Estimates for ideal, clean interfaces

compound	method	remark	result
spinel-structured zinc aluminate (001)–titanium aluminide (101) interface	ML-estimated r2SCAN+rVV10	this method failed a lab check: a work of adhesion's change between two substrates	separation work 1.47 J/m2
I4/mcm Ta2Ni(110) on Fm-3m Au(110)	ML-estimated r2SCAN+rVV10	-	ideal work of separation (W_sep) 4.34 J/m2
P6/mmm YB2(10-11) on Cmce KO(110)	ML-estimated r2SCAN+rVV10	this method failed a lab check: work of separation	ideal work of separation (W_sep) 2.36 J/m2
film of TiGa3(112) on yttrium niobate (010)	ML-estimated r2SCAN+rVV10	this method failed a lab check: work of separation	ideal work of separation (W_sep) 1.11 J/m2
film of scandium dodecaboride (110) on bismuth triiodide (01-12)	ML-estimated r2SCAN+rVV10	this method failed a lab check: work of separation	ideal work of separation (W_sep) 1.18 J/m2
film of dititanium oxide (10-10) on Mg2PN3(100)	ML-estimated r2SCAN+rVV10	this method failed a lab check: work of separation	ideal work of separation (W_sep) 2.05 J/m2
TaN-terminated tantalum nitride (10−11) (tungsten carbide type)–lead(001) interface	ML-estimated r2SCAN+rVV10	this method has passed no lab check, and failed one on pairs that react	separation work 1.59 J/m2
film of palladium(100) on vanadium dihydride (110)	ML-estimated r2SCAN+rVV10	-	ideal work of separation (W_sep) 3.6 J/m2
film of rubidium trisulfide (010) on potassium fluoride (100)	ML-estimated r2SCAN+rVV10	-	ideal work of separation (W_sep) 0.31 J/m2
Fm-3m Ca(111) on Pm-3m TmAu(110)	ML-estimated r2SCAN+rVV10	-	ideal work of separation (W_sep) 1.54 J/m2
Pnma Li3PO4(100) on Pnma TlF3(010)	ML-estimated r2SCAN+rVV10	-	ideal work of separation (W_sep) 0.82 J/m2
film of antimony telluride (0001) on Sr4P2O(101)	ML-estimated r2SCAN+rVV10	-	ideal work of separation (W_sep) 0.63 J/m2
valentinite-structured antimony trioxide (100)–indium(101) interface	ML-estimated r2SCAN+rVV10	this method failed a lab check: a work of adhesion's change between two substrates	separation work 0.23 J/m2
film of thulium oxysulfide (0001) on Ca3AsN(110)	ML-estimated r2SCAN+rVV10	-	ideal work of separation (W_sep) 1.17 J/m2
film of chromium(111) on yttrium dihydride (111)	ML-estimated r2SCAN+rVV10	-	ideal work of separation (W_sep) 1.88 J/m2
film of FeNi(101) on dimolybdenum carbide (111)	ML-estimated r2SCAN+rVV10	-	ideal work of separation (W_sep) 3.64 J/m2
film of zinc selenide (110) on sodium lutetium sulfide (10-14)	ML-estimated r2SCAN+rVV10	-	ideal work of separation (W_sep) 0.54 J/m2
film of TmMg(110) on dicobalt silicide (100)	ML-estimated r2SCAN+rVV10	-	ideal work of separation (W_sep) 4.12 J/m2
film of body-centered cubic tungsten(110) on SnSb2Te4(0001)	ML-estimated r2SCAN+rVV10	this method failed a lab check: work of separation	ideal work of separation (W_sep) 2.01 J/m2
film of niobium(100) on zinc telluride (110)	ML-estimated r2SCAN+rVV10	this method failed a lab check: work of separation	ideal work of separation (W_sep) 2.09 J/m2
film of SrMg(100) on tetragonal yttrium disilicide (001)	ML-estimated r2SCAN+rVV10	-	ideal work of separation (W_sep) 1.94 J/m2
film of iron rhodium (100) on calcium bromide (100)	ML-estimated r2SCAN+rVV10	this method failed a lab check: work of separation	ideal work of separation (W_sep) 0.52 J/m2
film of chromium aluminum carbide (0001) on titanium disilicide (001) [Fddd]	ML-estimated r2SCAN+rVV10	-	ideal work of separation (W_sep) 5.43 J/m2
film of niobium arsenide (001) on HoMg(100)	ML-estimated r2SCAN+rVV10	-	ideal work of separation (W_sep) 3.42 J/m2